A fitted model's guesses for real and hypothetical materials (not first-principles results).

ML-r2SCAN+rVV10 with HSE06 band edges run on CuHfRbSe₃ (#63), Rb vacancy (VRb) (remark: further charges may be stable) finished: (0/-1) thermodynamic transition level above the valence band edge = 0.00 eV